ML-hybrid DFT (HSE06) gives Bi₄Cr₆Zn₄MnO₂₀ (R3̄m, no. 166) a double refraction of 0.034.